# Neural-network predictions (not first-principles results)

Calculations on ordered Al0.25InGa0.75WSe6 (space group P-1) with ML-r2SCAN+SOC yield a band gap Eg including spin-orbit coupling (r2SCAN) of 1.14 eV.
Calculations on ordered ZnSnAs1.5P0.5 (space group C2) with ML-r2SCAN+SOC yield a band gap Eg including spin-orbit coupling (r2SCAN) of 0.50 eV.